Machine-learning estimates, not calculations

According to ML-estimated r²SCAN+rVV10, the rhombohedral B6As(01-12)/hexagonal Ba4Ta2O9(0001) interface has a work of separation of 0.47 J/m2.

At the ML-estimated r²SCAN+rVV10 level, the tetragonal MgF2(100)/orthorhombic Gd3GaO6(110) interface shows a work of separation of 0.98 J/m2.

According to ML-estimated r²SCAN+rVV10, IrO2(100) (rutile structure) covered by Ta(110) (remark: this method has passed no lab check, and failed one on pairs that react) has a work of separation of 5.5 J/m2.

According to ML-estimated r²SCAN+rVV10, the cubic TiRu(110)/4H-CdBr2(0001) [4H polytype] interface (remark: this method failed a lab check: work of separation) has a work of separation of 0.53 J/m2.

At the ML-estimated r²SCAN+rVV10 level, B-terminated AlB2(0001) (aluminium diboride structure) covered by Zn(0001) (remark: this method has passed no lab check, and failed one on pairs that react) shows a work of separation of 1.52 J/m2.

According to ML-estimated r²SCAN+rVV10, the tetragonal NbPd3(112)/cubic Laves phase YPt2(111) interface has a work of separation of 3.79 J/m2.

At the ML-estimated r²SCAN+rVV10 level, the cubic NbO(100)/tetragonal ZrS(001) interface shows a work of separation of 1.63 J/m2.

According to ML-estimated r²SCAN+rVV10, the cubic AuZn(111)/hexagonal Zr(0001) interface has a work of separation of 3.42 J/m2.

At the ML-estimated r²SCAN+rVV10 level, R-3m Al4C3(0001) on P-3c1 Mg4Ta2O9(0001) shows a work of separation of 0.84 J/m2.

At the ML-estimated r²SCAN+rVV10 level, the tetragonal Sr3Ti2O7(001)/emplectite BiCuS2(001) interface shows a work of separation of 0.51 J/m2.

According to ML-estimated r²SCAN+rVV10, the α-W(100)/orthorhombic HfSi2(010) interface has a work of separation of 4.91 J/m2.

According to ML-estimated r²SCAN+rVV10, the hexagonal Zr5Ge3(0001)/orthorhombic Ag2BaSnSe4(010) interface (remark: this method failed a lab check: work of separation) has a work of separation of 2.25 J/m2.

According to ML-estimated r²SCAN+rVV10, the cubic OsSi(110)/rhombohedral AgScO2(01-12) interface has a work of separation of 1.65 J/m2.

At the ML-estimated r²SCAN+rVV10 level, the monoclinic MoO2(100)/hexagonal BaNiO3(10-10) interface (remark: this method failed a lab check: work of separation) shows a work of separation of 1.19 J/m2.

According to ML-estimated r²SCAN+rVV10, Fm-3m LaMg3(111) on P-6m2 MoC(10-10) has a work of separation of 3.27 J/m2.

According to ML-estimated r²SCAN+rVV10, P4/mmm TiAl(110) on Pm-3m NdHg(100) has a work of separation of 2.34 J/m2.